Estimates, from a fitted model

For each compound: ML-estimated melting temperature T_m [kelvin]; ML-estimated Debye temperature θ_D [K]; ML-estimated bulk modulus [GPa]; ML-estimated shear modulus G [GPa]; ML-estimated coefficient of thermal conductivity [W/(m K)]
FCl = 176 167 7.7 4.94 1.77
RuBr4 (ruthenium tetrabromide) = 460 128 11.8 6.8 1.35
Rb2LaF5 (rubidium lanthanum fluoride) = 1198 241 34.0 15.7 1.32
BaAs5 = 960 182 23.2 13.5 1.14
Li2W2S7 (lithium tungsten sulfide) = 865 207 21.9 12.6 1.93
Br5Sb = 317 107 7.8 4.54 0.79
RbS4Mo2Cu = 1266 252 51 26.8 2.03
LiN6 = 399 337 18.3 12.4 3.00
TlI3 (thallium triiodide) = 487 92.1 10.3 5.8 0.444
Pmmn YbRh3 = 1751 263 179 65 29.5
NdLi3Br6 = 796 190 23.3 12.1 0.60
K3SmBr6 (potassium samarium bromide) = 938 142 13.3 6.8 0.72
Zn3Ge2I6Br8 = 495 125 12.7 7.0 0.69
Bi3Al5O12 (bismuth aluminum oxide) = 1682 465 121 71 5.4
TlSn2Pb3I11 (thallium tin lead iodide) = 650 109 16.0 8.0 0.311
Li8TiO6 (lithium titanium oxide) = 1392 777 88 67 4.03
Y-Ru compound YRu2 = 2009 263 174 43.0 13.8
Co2Te (cobalt telluride) = 1246 246 74 30.3 8.8
Sr-Rh compound SrRh5 = 1846 333 158 74 26.8
Ru5Sb3 = 1786 307 182 70 9.2
Ag3TbCl6 = 740 143 29.7 7.2 0.321
Tl2Sn(SbSe3)2 = 746 149 26.3 12.8 0.484
Cs2TaCuS4 (cesium tantalum copper sulfide) = 1200 157 18.7 9.2 0.95
Ni-In compound Ni7In2 = 1374 318 157 57 17.9
Zr2O(VO4)2 = 1935 445 95 44.5 6.1
As7Sn2 = 793 230 44.5 24.6 11.5
GdCoO3 (gadolinium cobalt oxide) = 2041 463 177 93 5.6
SrMgCl4 = 938 245 32.0 12.7 1.29
CdSr2F6 (cadmium strontium fluoride) = 1479 343 74 33.0 2.15
Hf-Ag compound HfAg3 = 1435 243 117 43.8 45.8
RbP(AgO2)2 = 1081 238 65 17.4 0.92
Rb0.2Cs1.8Te (rubidium cesium telluride) = 933 103 11.2 5.2 0.58